CuGa2N4V (P222_1) | ML-HSE06 | predicted band-gap energy 1.70 eV
CdMg2Te3 (Cc) | ML-optB86b-vdW | predicted band-gap energy 1.81 eV
CuZn(110)/sodium chloride (110) stack | ML-r2SCAN+rVV10 (remark: this method failed a lab check) | work of interfacial separation per unit area 0.42 J m-2
O6Sr2VW (Cmme) | ML-r2SCAN+U | hole eff. mass 1.69 m₀
melt-quenched amorphous SiO2–Sc2O3–HfO2 (53 mol% SiO2, 20.5 mol% Sc2O3, 26.5 mol% HfO2) | ML-r2SCAN (remark: a learned potential made the glass) | ε_s 10.6
N6Ra5Si2 (P2_12_12_1), silicon interstitial | ML-DD-RSH-CAM (remark: further charges may be stable) | (+/0) charge transition level above the VBM 1.92 eV
SnNbO3 (P-1), (011) surface, from the bulk band edges | ML-r2SCAN | valence band maximum below the vacuum level 4.88 eV
scandium oxide (100) [Ia-3]/magnesium heptaboride (011) [Imma] junction | ML-r2SCAN+rVV10 with HSE06 band edges | VBO (Sc2O3 − MgB7) -2.82 eV
barium in aluminum at 700 K | ML-r2SCAN | free energy change per solute atom on segregation from the bulk to grain boundaries -2.22 eV
Ca4MgS5 (I4/m), Mg and Ca on each other's sites, charge: 0 | ML-r2SCAN+rVV10 | total energy change on exchanging the positions of two nearby atoms -0.02 eV
Fe4Ge (R-3m), (01-15) facet | ML-RPBE | ΔE_N (RPBE) -0.65 eV
O6Rh2SnZn (R3) | ML-r2SCAN | ΔH_f -1.28 eV atom⁻¹
Ti3Se3S (P63/m), (12-30) surface | ML-RPBE | ΔE_O (RPBE) -1.48 eV
CaF8In2 (I-42m), (116) facet | ML-r2SCAN | surface energy σ 0.56 J m-2
sodium fluoride (100) [Fm-3m]/strontium titanate (110) [Pm-3m] junction | ML-r2SCAN+rVV10 with HSE06 band edges | VBO (NaF − SrTiO3) -2.77 eV
AlTa4Te8 (F-43m) | ML-r2SCAN+rVV10 | ΔH_f -0.43 eV atom⁻¹